Surrogate-model predictions

- alpha-quartz SiO2 (P3221), Ag on Si's site next to Sn on Si's site: surrogate HSE06 (remark: shallow levels aren't counted) (+/0) CTL above the VBM 0.64 eV
- bixbyite In2O3 (#206), F_O-Mn_i: estimated HSE06 (remark: shallow levels aren't counted) (4+/3+) CTL above the VBM 0.91 eV
- 4H-SiC (#186), N_C-Se_C: ML-HSE06 (remark: shallow levels aren't counted) (+/0) CTL above the VBM 3.02 eV
- sapphire (Al2O3), Fe_Al-La_Al: ML-predicted HSE06 (remark: shallow levels aren't counted) (2+/+) CTL above the VBM 0.59 eV
- ZB GaAs, Hf_Ga-S_As: surrogate HSE06 (remark: shallow levels aren't counted) (2+/0) CTL above the VBM 1.04 eV
- ordered Hf0.5Zr0.5O2 (#7), Sr_Hf-W_Hf, ordered alloy structure: surrogate HSE06 (remark: shallow levels aren't counted) (0/−) CTL above the VBM 3.45 eV
- wurtzite ZnO (#186), Na_Zn-P_O: ML-HSE06 (remark: shallow levels aren't counted) (−/2−) CTL above the VBM 2.49 eV
- β-Si3N4, In_Si-O_i: surrogate HSE06 (remark: shallow levels aren't counted) (+/0) CTL above the VBM 0.15 eV
- m-ZrO2, S_O-Si_Zr: estimated HSE06 (remark: shallow levels aren't counted) (0/2−) CTL above the VBM 5.18 eV
- rhombohedral LaAlO3 (#167), As_O-W_Al: ML-predicted HSE06 (remark: shallow levels aren't counted) (+/0) CTL above the VBM 3.72 eV
- monoclinic HfO2, Be_Hf-N_O: ML-estimated HSE06 (remark: shallow levels aren't counted) (3+/2+) CTL above the VBM 1.48 eV
- α-GaN, Si substitutional on Ga adjacent to vanadium at an interstitial site: ML-HSE06 (remark: shallow levels aren't counted) (+/0) CTL above the VBM 3.15 eV
- w-AlN, As_N-Mg_Al: ML-HSE06 (remark: shallow levels aren't counted) (2+/+) CTL above the VBM 1.03 eV
- zinc-blende GaSb, Sn_Ga-C_i: estimated HSE06 (remark: shallow levels aren't counted) (+/−) CTL above the VBM 0.41 eV
- diamond cubic Si, Se_Si-Fe_i: estimated HSE06 (remark: shallow levels aren't counted) (+/0) CTL above the VBM 0.76 eV
- C (#227), As_C-N_i: ML-HSE06 (remark: shallow levels aren't counted) (2+/+) CTL above the VBM 0.45 eV
- β-Ga2O3 (C2/m), Zr on Ga's site next to interstitial Mn: ML-estimated HSE06 (remark: shallow levels aren't counted) (2+/+) CTL above the VBM 3.14 eV
- zircon (ZrSiO4), P_Si-Zn_Si: surrogate HSE06 (remark: shallow levels aren't counted) (+/0) CTL above the VBM 1.04 eV
- InGaZnO4 (#10), Re_Zn-Sc_Ga, ordered alloy structure: surrogate HSE06 (remark: shallow levels aren't counted) (4+/3+) CTL above the VBM 0.93 eV
- rutile GeO2 (P42/mnm), Hf on Ge's site next to Mg on Ge's site: ML-predicted HSE06 (remark: shallow levels aren't counted) (0/−) CTL above the VBM 0.93 eV
- cubic BAs (#216), Ca_B-O_As: ML-predicted HSE06 (remark: shallow levels aren't counted) (+/0) CTL above the VBM 0.14 eV
- sinoite (Si2N2O), C_Si-P_Si: ML-estimated HSE06 (remark: shallow levels aren't counted) (3−/5−) CTL above the VBM 6.58 eV
- hafnon (HfSiO4), W_Si-N_i: ML-estimated HSE06 (remark: shallow levels aren't counted) (2−/3−) CTL above the VBM 6.84 eV
- zinc-blende CdTe (F-43m), vacancy of Cd next to interstitial Ni: ML-estimated HSE06 (remark: shallow levels aren't counted) (−/2−) CTL above the VBM 1.24 eV